| crystal | theory | remark | n-type SBH [eV] |
|---|---|---|---|
| titanium monoboride–gallium phosphide (001) interface | ML-r2SCAN with HSE06 band edges | this method failed a lab check | 1.07 |